Within ML-r2SCAN+U and PBEsol+U, the strontium copper magnesium oxide SrCuMg<sub>14</sub>O<sub>16</sub> in Pmmm, #47 is found to have an ε(0) of 14.8.